Values estimated by a neural network for real and hypothetical materials (not first-principles results).

Calculations on the Hf4N6Y (110) surface (Cmcm, no. 63) with an ML model of the study of adsorption in HSE06+D4 (starting from r2SCAN's structures) yield a HSE06-D4 adsorption energy of CO of -1.79 eV.

With ML-r2SCAN+rVV10 with HSE06 band edges, we obtain for TaMoN(001)/MgCN2(01-12) (remark: this method failed a lab check) an electron injection barrier of 1.34 eV.

With an ML model of a dielectric-dependent hybrid+SOC, we obtain for an YLuO3/LaAl0.25Lu0.75O3 heterostructure on a (001) KTa0.75Nb0.25O3 substrate (remark: this method failed a lab check) a ΔEc (second layer relative to the first layer) of 0.13 eV.

With ML-HSE06+SOC, we obtain for InAs0.4375P0.5625/InAs0.375P0.625 on InAs(001) (remark: this method failed a lab check) a ΔEc (second layer relative to the first layer) of 0.03 eV.